Approximate values from a learned model (not first-principles results)

Formula & Space group & Case & Functional & Remark & Result \\
\hline
monoclinic ordered Ga$_{0.125}$Al$_{0.875}$N & Cm & chromium substituting for gallium, at the defect's most favorable μ limit & ML-r2SCAN with HSE06 band edges & further charges may be stable & formation energy with Fermi level in mid gap 1.27 eV \\
Ba2SeS & R-3m & As on Se's site, in the growth that favours it most & ML-r2SCAN+rVV10 with HSE06 band edges & further charges may be stable & formation energy with Fermi level in mid gap 0.87 eV \\
monoclinic Sn$_4$O$_7$ & P2/m & oxygen self-interstitial, at the defect's most favorable μ limit & ML-r2SCAN with HSE06 band edges & further charges may be stable & formation energy with Fermi level in mid gap 2.43 eV \\
tetragonal NiNb$_2$O$_6$ & P4$_2$/mnm & oxygen self-interstitial, at the defect's most favorable μ limit & ML-r2SCAN with HSE06 band edges & further charges may be stable & formation energy with Fermi level in mid gap 2.82 eV \\
monoclinic Ag$_4$HgGe$_2$S$_7$ & Cc & gallium substituting for germanium, at the defect's most favorable μ limit & ML-r2SCAN with HSE06 band edges & further charges may be stable & formation energy with Fermi level in mid gap 0.25 eV \\
Li2HgSnTe4 & I-4 & interstitial H & an ML model of the study of a defect (r2SCAN, against HSE06's band edges) & further charges may be stable & defect's formation energy in mid-gap, under the growth that favours it 1.53 eV \\
monoclinic In$_7$CoO$_{12}$ & C2/c & antisite cobalt on the indium sublattice, at the defect's most favorable μ limit & ML-r2SCAN with HSE06 band edges & further charges may be stable & formation energy with Fermi level in mid gap 0.71 eV \\
monoclinic C$_5$H$_7$NO$_5$S & P2$_1$/c & oxygen-site vacancy, at the defect's most favorable μ limit & ML-r2SCAN with HSE06 band edges & further charges may be stable & formation energy with Fermi level in mid gap 0.80 eV \\
tetragonal BeSnP$_2$ & I-42d & antimony substituting for tin & an ML model of the study of a defect (r2SCAN, against HSE06's band edges) & further charges may be stable & defect's formation energy in mid-gap, under the growth that favours it 1.06 eV \\
trigonal NaZnGaF$_6$ & P-31c & promethium substituting for sodium, at the defect's most favorable μ limit & ML-r2SCAN with HSE06 band edges & further charges may be stable & formation energy with Fermi level in mid gap -0.48 eV \\
cubic ordered Cd$_{0.875}$Zn$_{0.125}$Te & F-43m & fluorine substituting for tellurium & an ML model of the study of a defect (r2SCAN+rVV10, against HSE06's band edges) & further charges may be stable & defect's formation energy in mid-gap, under the growth that favours it 1.41 eV \\
Cd3BeTe4 & Pmn21 & interstitial H & an ML model of the study of a defect (r2SCAN+rVV10, against HSE06's band edges) & further charges may be stable & defect's formation energy in mid-gap, under the growth that favours it 1.85 eV \\
titanite-type CaAlSiO$_4$F & - & sulfur substituting for fluorine, at the defect's most favorable μ limit & ML-r2SCAN with HSE06 band edges & further charges may be stable & formation energy with Fermi level in mid gap 4.45 eV \\
rhombohedral Pb$_2$ZrTiO$_6$ & R3m & cobalt substituting for titanium, at the defect's most favorable μ limit & ML-r2SCAN with HSE06 band edges & further charges may be stable & formation energy with Fermi level in mid gap -0.06 eV \\
hexagonal ordered W$_{0.5}$Mo$_{0.5}$Se$_2$ & P-6m2 & bromine substituting for selenium, at the defect's most favorable μ limit & ML-r2SCAN+rVV10 with HSE06 band edges & further charges may be stable & formation energy with Fermi level in mid gap 1.26 eV \\
ZnAlSbTe & R3m & S on Sb's site, in the growth that favours it most & ML-r2SCAN+rVV10 with HSE06 band edges & further charges may be stable & formation energy with Fermi level in mid gap 1.66 eV \\